Neural-network predictions for real and hypothetical materials.

| compound | symmetry | system | functional | remark | result |
|---|---|---|---|---|---|
| C6Se2Br2N3O | P42/m | - | ML-HSE06 | - | estimated E_gap 0.4 eV |
| Na(110)/rock salt-structured KCl(001) | - | - | ML-r2SCAN+rVV10 with HSE06 band edges | - | Schottky barrier height for electrons 1.3 eV |
| GdHO(110) | F-43m | from the bulk band edges | ML-HSE06 | - | VBM depth below vacuum 5.4 eV |
| Y2O2(O2) | P3_121 | - | ML-r2SCAN+U and HSE06 | - | εs 12 |
| Sc4SeS4 | P-1 | - | ML-r²SCAN | - | bulk modulus 79 GPa |
| V6Zn6As2PdPt | I4/mmm | - | ML-r²SCAN | - | ωp 2.6 eV |
| rhombohedral RbHoO2(10-11)/cubic BaSnO3(100) interface, lattice match 2 | - | - | ML-r2SCAN+rVV10 | this method failed a lab check | work of interfacial separation 1.4 J m-2 |
| amorphous As5S58Se37 | - | - | ML-r2SCAN+rVV10 | a learned potential made the glass | mass per unit volume 3.0 g/cc |
| LaVO4(112) | I4_1/a | from the bulk band edges | ML-r²SCAN | - | VBM depth below vacuum 7.3 eV |
| Nb2Se2S | P2_1/m | neutral selenium vacancy, at the Se-rich extreme | ML-r²SCAN | - | formation enthalpy 3.0 eV |
| monolayer SnO on HfTe2 | - | - | ML-r2SCAN+rVV10 | - | unrelaxed interfacial cleavage energy 0.2 J m-2 |
| Sc6Ti3PtN3 | Imma | - | ML-r²SCAN | - | estimated E_gap 0.0 eV |
| Hg3BeTe4(001) | I-42m | from the bulk band edges | ML-r2SCAN+rVV10 | - | VBM depth below vacuum 4.9 eV |
| CeY2UO8 | Pmmm | - | ML-PBE0 | - | estimated E_gap 3.8 eV |
| Ba2Y2O5 | C2/m | hydrogen interstitial defect | an ML model of the study of a defect (r2SCAN, against HSE06's band edges) | further charges may be stable | defect formation energy at mid-gap under the most favorable growth conditions 0.5 eV |
| Ni2ZrGe | P63/mmc | neutral Ni vacancy, Ni-rich | ML-r²SCAN | - | formation enthalpy 1.0 eV |
| a-B0.8Si0.2O1.6/1L-WS2 | - | - | ML-r2SCAN with hybrid band edges | a learned potential made the glass; this method failed a lab check | conduction-edge offset (insulator minus the semiconductor) 3.3 eV |
| Mg2Be8Se5S5 | R3 | - | ML-r²SCAN | - | effective hole mass 0.9 m₀ |
| amorphous hafnium yttrium oxynitride (Y/(Hf+Y) = 0.13, N/(N+O) = 0.41) | - | - | ML-r²SCAN | a learned potential made the glass | low-frequency dielectric constant 24 |
| Ca3CdO4 | I4/mmm | - | ML-r²SCAN | - | εs 15 |
| SnV4Se8 | P42/mnm | - | ML-r²SCAN | - | modulus of rigidity (G) 34 GPa |
| La2YScSe6 | I4_1/a | - | ML-r2SCAN+rVV10 | - | estimated E_gap 1.6 eV |
| Y3ScO6 | R-3 | Hf on O's site | ML-HSE06 | further charges may be stable | trap level Et − Ev (0/-) 5.0 eV |
| a-Sb0.73Si0.27 | - | - | ML-r2SCAN with HSE06's shift | a learned potential made the glass; this method failed a lab check | estimated Tauc gap energy ET 0.4 eV |